# Approximate values from a learned model for materials that may not exist (not calculations)

formula	space group	case	method	remark	IP [eV]
BAsO4	C222_1	(011) surface plane, from the bulk band edges	ML-HSE06	-	10.73
Ba12Mg4Zr3S4O26	P2_12_12	(012) surface plane, from the bulk band edges	ML-HSE06	-	3.89
Mg5TeS4	I-4m2	(1110) surface plane, from the bulk band edges	ML-r2SCAN+rVV10	-	5.62
Ca2HfS4	Pbam	(041) surface, from the bulk band edges	ML-HSE06	-	5.67
Ba2ErF7	P2_1/c	(110) surface plane, from the bulk band edges	ML-HSE06	4f levels left out	8.96
BaCa3O4	Cmmm	(130) surface plane, from the bulk band edges	ML-HSE06	-	4.26
La7Al9Ga18Sb14Se27	P3	(02-21) surface plane, from the bulk band edges	ML-r2SCAN+rVV10	-	4.80
CsCu2I3	Cmcm	(010) surface, from the bulk band edges	ML-r2SCAN+rVV10	-	4.80
SrAg2S2	I4/mmm	(101) surface plane, from the bulk band edges	ML-HSE06	-	5.44
AgAlS2	Pna2_1	(100) surface plane, from the bulk band edges	ML-r2SCAN	-	6.52
LaBiTc2O10	P1	(110) surface plane, from the bulk band edges	ML-r2SCAN+rVV10	-	8.04
BaCuNiF7	C2	(100) surface, from the bulk band edges	ML-r2SCAN+U	-	8.17
distorted infinite-layer CaFeO2	-	(201) surface plane, from the bulk band edges	ML-r2SCAN	-	4.28
Sb2Te3	Pnma	(201) surface plane, from the bulk band edges	ML-r2SCAN+rVV10	-	4.90
Rb2PdH6	Fm-3m	(110) surface plane, from the bulk band edges	ML-r2SCAN	-	5.88
MgAu2SnS4	P-4	(110) surface plane, from the bulk band edges	ML-r2SCAN	-	6.28
HgSr2V2O8	P-43m	(211) surface, from the bulk band edges	ML-HSE06	-	7.87
Hf2Zr2Ge2S9O2	C2/m	(100) surface plane, from the bulk band edges	ML-r2SCAN+rVV10	-	6.02
K2B4O5(OH)4	Pbcn	(110) surface plane, from the bulk band edges	ML-HSE06	-	7.33
CrP3S9	P2_1/c	(010) surface plane, from the bulk band edges	ML-r2SCAN+U	-	6.53
NaLi5MgTe4	C2/c	(310) surface, from the bulk band edges	ML-HSE06	-	5.23
V2GaBiO8	Pnna	(101) surface plane, from the bulk band edges	ML-r2SCAN	-	7.32
ThCu2As2	P-3m1	(01-13) surface plane, from the bulk band edges	ML-r2SCAN+rVV10	-	4.16
CaHg2Se3	Imm2	(110) surface plane, from the bulk band edges	ML-HSE06	-	6.05
C8H12N2O8Zn	P2_1/c	(001) surface plane, from the bulk band edges	ML-r2SCAN	-	6.64
LaGaO3	Pnma	(001) surface, from the bulk band edges	ML-HSE06	-	7.16
Ba2ThCu2PO6F2	P-1	(100) surface plane, from the bulk band edges	ML-HSE06	-	4.70
GaSbS	Pnma	(102) surface plane, from the bulk band edges	ML-HSE06	-	5.52
KMgHF2	P4/mmm	(101) surface plane, from the bulk band edges	ML-HSE06	-	5.94
NaLi2Tl3O6	P-1	(100) surface plane, from the bulk band edges	ML-r2SCAN	-	5.75
TiIrSb	F-43m	(100) surface plane, from the bulk band edges	ML-r2SCAN	-	4.53
Cs3In2Br9	P6_3/mmc	(10-10) surface plane, from the bulk band edges	ML-HSE06	-	6.90